A fitted model's guesses for materials that may not exist

Pt(111) on KCl(110) (rock salt structure); ML-r²SCAN+rVV10 (remark: this method failed a lab check); work of separation: 0.6 J m⁻²
B-ended tantalum diboride (0001) (aluminium diboride type)/palladium (111) interface; ML-r²SCAN+rVV10 (remark: this method failed a lab check); work of separation: 3.9 J m⁻²
Ta-ended ditantalum nitride (0001) (ε-Fe2N type)/titanium (0001) interface; ML-r²SCAN+rVV10 (remark: this method failed a lab check); work of separation: 5.2 J m⁻²
germanium dioxide (110) (rutile structure)/tungsten (110) interface; ML-r²SCAN+rVV10 (remark: this method failed a lab check); work of separation: 2.0 J m⁻²
CuZn(110) on Li2SiO3(100) (lithium metasilicate structure); ML-r²SCAN+rVV10 (remark: this method failed a lab check); work of separation: 0.4 J m⁻²
nickel disilicide (111) (fluorite type)/vanadium (110) interface; ML-r²SCAN+rVV10 (remark: this method failed a lab check); work of separation: 4.0 J m⁻²
diplatinum silicide (101) (ThH2 type)/AgMg (110) interface; ML-r²SCAN+rVV10 (remark: this method failed a lab check); work of separation: 2.5 J m⁻²
lanthanum hexaboride (111) (calcium hexaboride type)/yttrium (0001) interface; ML-r²SCAN+rVV10 (remark: this method failed a lab check); work of separation: 2.4 J m⁻²
silicon nitride (0001) (β-silicon nitride structure)/titanium nitride (001) interface; ML-r²SCAN+rVV10 (remark: this method failed a lab check); work of separation: 1.8 J m⁻²
Pb(001) on Ca-ended CaSnO3(010) (orthorhombic perovskite structure); ML-r²SCAN+rVV10 (remark: this method failed a lab check); work of separation: 0.5 J m⁻²
CoAl(110) on Sr2TiO4(001) (K2NiF4 structure); ML-r²SCAN+rVV10 (remark: this method failed a lab check); work of separation: 1.0 J m⁻²
antimony trioxide (100) (valentinite type)/CuZn (110) interface; ML-r²SCAN+rVV10 (remark: this method failed a lab check); work of separation: 0.4 J m⁻²